{"formula": "Ti-ended pentatitanium trisilicide (0001) (Mn5Si3 type) covered by antimony(0001)", "xc": "ML-r2SCAN+rVV10", "remark": "this method failed a lab check", "work of separation W_sep [J/m2]": 1.94}
{"formula": "monolayer arsenene on NiSi2(110)", "xc": "ML-r2SCAN+rVV10", "work of adhesion W_adh for rigid separation [J/m2]": 0.63}